a-Si0.32La0.27Al0.23Ta0.18Ox; ML-HSE (remark: a learned potential made the glass); estimated band gap Eg including band-tail states: 5.42 eV
amorphous Ga0.68As0.32 alloy; ML-r2SCAN+D3 (remark: a learned potential made the glass); estimated band gap excluding tail states: 1.65 eV
a-S0.83As0.17; ML-HSE (remark: a learned potential made the glass); estimated band gap excluding tail states: 2.97 eV
amorphous As13Se87; ML-r2SCAN+D3 (remark: a learned potential made the glass); estimated band gap excluding tail states: 1.61 eV
amorphous Si70Mg19Sc11 oxynitride with 36% N; ML-r²SCAN (remark: a learned potential made the glass); estimated band gap Eg including band-tail states: 3.17 eV
a-Si0.53Se0.47; ML-r2SCAN+D3 (remark: a learned potential made the glass); estimated band gap excluding tail states: 1.88 eV
a-Ti0.57Y0.3La0.13Ox; ML-r²SCAN (remark: a learned potential made the glass); estimated band gap Eg including band-tail states: 3.25 eV
amorphous silicon lanthanum aluminum oxynitride (Si0.5La0.44Al0.06O0.968N0.521); ML-r²SCAN (remark: a learned potential made the glass); estimated band gap Eg including band-tail states: 3.16 eV
amorphous germanium yttrium aluminum oxynitride (Ge0.65Y0.24Al0.11O1.589N0.157); ML-HSE (remark: a learned potential made the glass); estimated band gap Eg including band-tail states: 4.25 eV
amorphous As19Ge8Se59Te14; ML-r2SCAN+D3 (remark: a learned potential made the glass); estimated band gap excluding tail states: 1.52 eV
a-Si0.5Ta0.46Y0.04Ox; ML-HSE (remark: a learned potential made the glass); estimated band gap Eg including band-tail states: 5.05 eV
amorphous aluminum boron oxynitride (B/(Al+B) = 0.4, N/(N+O) = 0.11); ML-r²SCAN (remark: a learned potential made the glass); estimated band gap Eg including band-tail states: 3.73 eV
a-Se0.68S0.13Ga0.1Te0.09; ML-r2SCAN+D3 (remark: a learned potential made the glass); estimated band gap excluding tail states: 1.29 eV
a-Si0.76Al0.13Ta0.11Ox; ML-r²SCAN (remark: a learned potential made the glass); estimated band gap Eg including band-tail states: 4.02 eV
amorphous Si25Ge19S56; ML-HSE (remark: a learned potential made the glass); estimated band gap excluding tail states: 2.75 eV
a-S0.61Si0.24Ge0.15; ML-r2SCAN+D3 (remark: a learned potential made the glass); estimated band gap excluding tail states: 2.52 eV
a-Se0.59Te0.17Ag0.15Si0.09; ML-r2SCAN+D3 (remark: a learned potential made the glass); estimated band gap excluding tail states: 1.22 eV
a-La0.49Si0.44Ta0.07Ox; ML-r²SCAN (remark: a learned potential made the glass); estimated band gap Eg including band-tail states: 4.43 eV
a-S0.64Si0.36; ML-r2SCAN+D3 (remark: a learned potential made the glass); estimated band gap excluding tail states: 3.03 eV
a-Se0.38S0.34Ge0.25Sb0.03; ML-r2SCAN+D3 (remark: a learned potential made the glass); estimated band gap excluding tail states: 2.02 eV
amorphous Si22Ge19Ga25Te34; ML-r2SCAN+D3 (remark: a learned potential made the glass); estimated band gap excluding tail states: 1.31 eV
amorphous Al59La26Y9Sb6 oxide; ML-r²SCAN (remark: a learned potential made the glass); estimated band gap Eg including band-tail states: 3.92 eV
a-Te0.7Sb0.14Si0.08S0.08; ML-HSE (remark: a learned potential made the glass); estimated band gap excluding tail states: 1.32 eV
amorphous La59Si41 oxynitride with 6% N; ML-HSE (remark: a learned potential made the glass); estimated band gap Eg including band-tail states: 4.96 eV
a-Al0.42Si0.37Ta0.21Ox; ML-HSE (remark: a learned potential made the glass); estimated band gap Eg including band-tail states: 5.01 eV
amorphous As27Ge28S45; ML-HSE (remark: a learned potential made the glass); estimated band gap excluding tail states: 2.20 eV
amorphous S55Sc20Y18La7 oxide; ML-r²SCAN (remark: a learned potential made the glass); estimated band gap Eg including band-tail states: 4.21 eV
a-Se0.32Te0.29Sb0.16Si0.12Ge0.11; ML-HSE (remark: a learned potential made the glass); estimated band gap excluding tail states: 1.80 eV
amorphous silicon yttrium strontium titanium oxynitride (Si0.58Y0.18Sr0.16Ti0.08O1.209N0.361); ML-r²SCAN (remark: a learned potential made the glass); estimated band gap Eg including band-tail states: 2.67 eV
amorphous Si55Mg45 oxynitride with 14% N; ML-HSE (remark: a learned potential made the glass); estimated band gap Eg including band-tail states: 4.53 eV
a-Se0.77Al0.16Sb0.07; ML-r2SCAN+D3 (remark: a learned potential made the glass); estimated band gap excluding tail states: 1.34 eV
amorphous Al53Sb24Sc23 oxynitride with 25% N; ML-HSE (remark: a learned potential made the glass); estimated band gap Eg including band-tail states: 3.48 eV